Machine-learning estimates, not calculations

Within surrogate r2SCAN+rVV10, A15 Cr$_3$Si(100) grown on tetragonal FePd(101) is found to have a work of separation of 4 J/m². Within surrogate r2SCAN+rVV10, cubic CaO(100) grown on tetragonal HgCdTe$_2$(001) [zincblende (100)] is found to have a work of separation of 0.4 J/m². cubic NiAl(110) grown on WC-type MoP(10$\bar{1}$0) was studied in surrogate r2SCAN+rVV10, where its work of separation equals 2.5 J/m². corundum-type Mg$_4$Nb$_2$O$_9$(0001) grown on tetragonal ZrO$_2$(001) was studied in surrogate r2SCAN+rVV10, where its work of separation equals 1.2 J/m². Within surrogate r2SCAN+rVV10, cubic Ba$_3$SnO(100) grown on A15 Nb$_3$Te(111) is found to have a work of separation of 1.8 J/m². Within surrogate r2SCAN+rVV10, tetragonal Ti$_3$Ge(110) grown on orthorhombic Pd$_3$S(001) is found to have a work of separation of 3.5 J/m². CsCl-type LiTl(111) grown on fcc Pt(111) was studied in surrogate r2SCAN+rVV10, where its work of separation equals 3.1 J/m². Within surrogate r2SCAN+rVV10, Im-3m Fe(110) on R-3m LiPb(11-20) is found to have a work of separation of 2.1 J/m². Within surrogate r2SCAN+rVV10, P-43m Cu3TaSe4(100) on Fd-3m C(100) is found to have a work of separation of 1.3 J/m². Within surrogate r2SCAN+rVV10, tetragonal InBi(001) grown on tetragonal Ta$_2$Se(001) is found to have a work of separation of 0.4 J/m². Fm-3m TbAs(100) on Cmcm VB(010) was studied in surrogate r2SCAN+rVV10, where its work of separation equals 3 J/m². tetragonal BiOBr(001) grown on tetragonal CaHI(001) was studied in surrogate r2SCAN+rVV10, where its work of separation equals 0.3 J/m². Within surrogate r2SCAN+rVV10, hexagonal Cr$_2$AlC(0001) grown on cubic Cu$_3$VS$_4$(110) (remark: this method failed a lab check: work of separation) is found to have a work of separation of 2.8 J/m². Within surrogate r2SCAN+rVV10, tetragonal Cu$_2$CdSiTe$_4$(001) grown on cubic RbF(100) is found to have a work of separation of 0.2 J/m². Fm-3m BaO(100) on Fm-3m ZrO2(110) was studied in surrogate r2SCAN+rVV10, where its work of separation equals 1.4 J/m². P63/mmc MgMoN2(0001) on I-42m NiSi3P4(102) was studied in surrogate r2SCAN+rVV10, where its work of separation equals 1.8 J/m². Within surrogate r2SCAN+rVV10, hexagonal Hf(10$\bar{1}$0) grown on monoclinic Ta$_2$Te$_3$(20$\bar{1}$) is found to have a work of separation of 1.7 J/m². rock-salt NdTe(100) grown on hexagonal Ti$_2$GaC(10$\bar{1}$0) was studied in surrogate r2SCAN+rVV10, where its work of separation equals 1.3 J/m². orthorhombic YSi(010) grown on tetragonal CdSnP$_2$(110) was studied in surrogate r2SCAN+rVV10 (remark: this method failed a lab check: work of separation), where its work of separation equals 1.7 J/m². Within surrogate r2SCAN+rVV10, Sr(001) in contact with MgWO$_4$(010) (remark: this method failed a lab check: a work of adhesion's change between two substrates) is found to have a work of separation of 0.9 J/m². CsCl-type NdCd(111) grown on cubic Si(100) was studied in surrogate r2SCAN+rVV10 (remark: this method failed a lab check: work of separation), where its work of separation equals 2.7 J/m². Within surrogate r2SCAN+rVV10, monoclinic HgCdO$_2$(11$\bar{1}$) grown on cubic C(110) is found to have a work of separation of 1.8 J/m². Within surrogate r2SCAN+rVV10, Fm-3m AgBr(100) on Fd-3m Ge(110) is found to have a work of separation of 0.9 J/m². Within surrogate r2SCAN+rVV10, Pm-3m PdCu3(100) on R-3 MnTiO3(0001) (remark: this method failed a lab check: work of separation) is found to have a work of separation of 1.4 J/m². cubic LaAlO$_3$(100) grown on orthorhombic Bi$_2$GeO$_5$(100) was studied in surrogate r2SCAN+rVV10, where its work of separation equals 2.2 J/m². orthorhombic Pd$_3$S(001) grown on cubic Ba$_3$SnO(110) was studied in surrogate r2SCAN+rVV10, where its work of separation equals 2.2 J/m². Within surrogate r2SCAN+rVV10, R-3 MgPdF6(01-12) on R-3m MgB9N(0001) is found to have a work of separation of 3.7 J/m². Immm Nb3B4(101) on C2/m TiO(001) was studied in surrogate r2SCAN+rVV10, where its work of separation equals 3.3 J/m². P6/mmm ThNi2(0001) on F-43m BeS(100) was studied in surrogate r2SCAN+rVV10 (remark: this method failed a lab check: work of separation), where its work of separation equals 2 J/m². cubic SrO(100) grown on orthorhombic P$_2$O$_5$(100) was studied in surrogate r2SCAN+rVV10, where its work of separation equals 0.3 J/m². Within surrogate r2SCAN+rVV10, R-3m CuGaO2(01-12) on Pna21 ZnCl2(100) is found to have a work of separation of 0.8 J/m². AuCu3-type TmIn$_3$(100) grown on monoclinic Sc$_2$Si$_2$O$_7$(110) was studied in surrogate r2SCAN+rVV10 (remark: this method failed a lab check: work of separation), where its work of separation equals 1.1 J/m².